Estimates, from a fitted model

# ML-estimated formation enthalpy [eV/atom]; ML-estimated bulk modulus B [GPa]
Lu4CuSeO9, -2.90, 135
PrPt3, -0.81, 165
Al(AgO)3, -1.27, 94
Li4SmTlO5, -2.19, 88
KGePO, -1.10, 35.3
Dy4Sn4Ge4Se3S15, -1.04, 41.9
Y3Ni4, -0.44, 90
Lu4BC2Br3, -1.36, 57
HReO4, -1.43, 18.9
TbBiP3, -0.66, 64
Sb2HCCl12, -0.66, 9.5
NbCo3, -0.15, 217
Gd2Si2S7, -1.56, 52
Nd4O3N2, -2.81, 121
Fe3B2N5, -0.44, 183
HBrO3, -0.25, 17.3